Neural-network predictions for materials that may not exist (not first-principles results)

Q: What does ML-r²SCAN+rVV10 with HSE06 band edges give for fergusonite GdNbO$_4$(110) with a cubic TiN(100) overlayer, coincidence cell 2 (remark: this method failed a lab check; 4f levels left out)?
A: The n-type barrier height is 1.0 eV.

Q: What does ML-HSE06 hybrid DFT give for NaLa$_{12}$Sn$_2$VO$_{24}$ (R3)?
A: The estimated band gap is 2.9 eV.

Task: estimate the ML model of a dielectric-dependent hybrid+SOC result for an YAlO$_3$/YAl$_{0.75}$Sc$_{0.25}$O$_3$ heterostructure on a (001) LSAT substrate (remark: this method failed a lab check).
Answer: electron barrier from the first layer into the second layer 0.0 eV

Q: What does ML-r²SCAN+rVV10 with HSE06 band edges give for 1L PdSe$_2$ contacted by NbC(100) (remark: this method failed a lab check)?
A: The n-type barrier height is 0.7 eV.

Q: What does ML-r2SCAN meta-GGA give for Mn$_3$Co$_5$ (Cmmm)?
A: The bare plasma frequency ω$_{pl}$ is 4.1 eV.

Q: What does ML-HSE06 hybrid DFT give for Gd$_6$SeO$_{12}$ (C2/c)?
A: The estimated band gap is 3.7 eV.

Q: What does ML-r²SCAN with HSE06 band edges give for a Cl-for-O substitution (Cl$_\text{O}$) in SrB$_4$O$_7$ (strontium tetraborate) (Pmn2$_1$) (remark: further charges may be stable)?
A: The (+/0) level relative to the valence band maximum is 6.4 eV.

Task: estimate the ML-r2SCAN meta-GGA result for a neutral missing S atom (V$_\text{S}$) in Ti$_8$Mn$_7$MoS$_{16}$ (P2) (S-rich).
Answer: defect formation enthalpy ΔH$_f$ 3.7 eV

Q: What does an ML model of a dielectric-dependent hybrid+SOC give for a NaTaO$_3$/Ca$_{0.5}$Pb$_{0.5}$TiO$_3$ heterostructure on a (001) Sr$_{0.5}$Ca$_{0.5}$Zr$_{0.5}$Ti$_{0.5}$O$_3$ substrate (remark: this method failed a lab check)?
A: The hole barrier from the first layer into the second layer is -1.4 eV.

Q: What does ML-r2SCAN meta-GGA give for SrAlF$_5$ (strontium pentafluoroaluminate) (C2/c)?
A: The high-frequency dielectric constant ε$_∞$ is 2.0.

Task: estimate the ML-r²SCAN+rVV10 result for the (30-1) surface of Sn7SiO16 (C2) (from the bulk band edges).
Answer: ionisation energy 8.1 eV

Q: What does ML-r²SCAN+rVV10 give for BaTaV$_5$O$_{16}$ (P2$_1$/m)?
A: The effective mass (holes) is 6 m₀.

Task: estimate the ML-r2SCAN meta-GGA result for LuTi$_{30}$C$_{31}$ (R-3).
Answer: ΔE$_f$ -0.9 eV/atom

Q: What does ML-HSE06 hybrid DFT give for Al on Mg's site in Ba2MgAs2 (Cmc21) (remark: further charges may be stable)?
A: The (+/0) level relative to the valence band maximum is 1.5 eV.

Task: estimate the ML-r²SCAN with HSE06 band edges result for a TiB contact to In$_2$AsP(001) (remark: this method failed a lab check).
Answer: n-type barrier height 0.0 eV

Q: What does ML-r2SCAN meta-GGA give for C4H2BrIN2 (Pnma)?
A: The bulk modulus K is 9 GPa.